Properties predicted by machine learning for known or invented materials (not calculations).

ML-r2SCAN+rVV10 with HSE06 band edges run on Zn2SnO4(010) [spinel (110)] deposited on Bi2O2Se(103) finished: VBO (Zn2SnO4 relative to Bi2O2Se) = -1.27 eV